Surrogate-model predictions

| Crystal | Symmetry | System | Functional | Migration barrier [eV] |
|---|---|---|---|---|
| orthorhombic yttrium fluoride | - | V_F-mediated S_F diffusion, neutral | estimated HSE06 hybrid DFT | 1.15 |
| Ga2O3 | C2/m | C migration by the vacancy mechanism, β-phase, on O's site, paired with a vacancy of O, charge +2 | ML-r2SCAN meta-GGA | 2.28 |
| fluorite-type cobalt disilicide | - | V_Co-mediated Sr_Co diffusion | ML-estimated r2SCAN meta-GGA | 2.92 |
| ZnTe | F-43m | vanadium migration by the interstitial mechanism, zinc-blende, charge +2 | ML-estimated HSE06 hybrid DFT | 0.93 |
| TiN | Fm-3m | Re migration by the vacancy mechanism, rock-salt, on N's site, paired with a vacancy of N | ML-estimated r2SCAN meta-GGA | 3.83 |
| 4H-silicon carbide | - | V_Si-mediated Mg_Si diffusion, -2 charge state | ML-predicted HSE06 hybrid DFT | 3.83 |
| gallium phosphide | - | lanthanum interstitial migration, +3 charge state | surrogate HSE06 hybrid DFT | 1.89 |
| bixbyite yttrium oxide | - | V_Y-mediated Cu_Y diffusion, -4 charge state | surrogate r2SCAN meta-GGA | 2.27 |
| ZnS | F-43m | Ge migration by the vacancy mechanism, zinc-blende, on Zn's site, paired with a vacancy of Zn, charge -2 | ML-estimated HSE06 hybrid DFT | 1.78 |
| Si | Fd-3m | Ni migration by the interstitial mechanism, diamond-cubic, charge +2 | ML-predicted r2SCAN meta-GGA | 0.56 |
| wurtzite beryllium oxide | - | iron interstitial migration, +2 charge state | ML-HSE06 hybrid DFT | 1.68 |
| bixbyite scandium oxide | - | nitrogen interstitial migration, -1 charge state | ML-predicted HSE06 hybrid DFT | 1.67 |
| corundum alumina | - | V_Al-mediated Fe_Al diffusion, -1 charge state | surrogate HSE06 hybrid DFT | 2.77 |
| germanium | - | V_Ge-mediated Mn_Ge diffusion, +2 charge state | surrogate r2SCAN meta-GGA | 1.1 |
| aluminum arsenide | - | vanadium interstitial migration, neutral | estimated r2SCAN meta-GGA | 1.49 |
| ordered ferroelectric HZO | - | phosphorus interstitial migration, +3 charge state | ML-estimated HSE06 hybrid DFT | 1.87 |
| β-silicon nitride | - | zinc interstitial migration, +2 charge state | ML-estimated HSE06 hybrid DFT | 0.08 |
| TaN | P-6m2 | B migration by the vacancy mechanism, WC-type, on Ta's site, paired with a vacancy of Ta | ML-predicted r2SCAN meta-GGA | 3.25 |
| CaF2 | Fm-3m | Cr migration by the interstitial mechanism, fluorite-type, charge +1 | surrogate r2SCAN meta-GGA | 1.72 |
| ZrO2 | P21/c | As migration by the interstitial mechanism, monoclinic, charge +1 | ML-estimated r2SCAN meta-GGA | 2.73 |
| gallium arsenide | - | V_As-mediated S_As diffusion, neutral | surrogate r2SCAN meta-GGA | 2.54 |
| copper | - | V_Cu-mediated Fe_Cu diffusion | estimated r2SCAN meta-GGA | 0.77 |
| α-quartz silica | - | bromine interstitial migration, -1 charge state | ML-r2SCAN meta-GGA | 0.24 |
| zircon-type hafnium silicate | - | gold interstitial migration, +3 charge state | estimated HSE06 hybrid DFT | 1.02 |
| bulk 2H-tungsten disulfide | - | lithium interstitial migration, +1 charge state | estimated r2SCAN meta-GGA | 0.63 |
| zinc selenide | - | sulfur interstitial migration, neutral | surrogate HSE06 hybrid DFT | 0.72 |
| zircon-type ZrSiO4 | - | arsenic interstitial migration, +3 charge state | estimated r2SCAN meta-GGA | 1.34 |
| silver | - | V_Ag-mediated Ta_Ag diffusion | ML-predicted r2SCAN meta-GGA | 0.7 |
| gallium antimonide | - | carbon interstitial migration, -2 charge state | estimated r2SCAN meta-GGA | 0.72 |
| anatase titanium dioxide | - | molybdenum interstitial migration, +2 charge state | ML-estimated r2SCAN meta-GGA | 1.45 |
| TiSi2 | Fddd | Y migration by the vacancy mechanism, C54, on Si's site, paired with a vacancy of Si | ML-estimated r2SCAN meta-GGA | 1.82 |
| rutile germanium dioxide | - | calcium interstitial migration, +2 charge state | estimated r2SCAN meta-GGA | 0.4 |